| formula | space group | functional | surface energy [J/m²] |
|---|---|---|---|
| RaSe(100) surface | #225 | ML-r²SCAN+D4 | 0.35 |
| Y4Cu5Ag(120) surface | #38 | ML-r²SCAN | 1.17 |
| CaAgSi6(112) surface | #123 | ML-r²SCAN | 0.78 |
| Li3MgPt2(001) surface | #69 | ML-r²SCAN | 0.93 |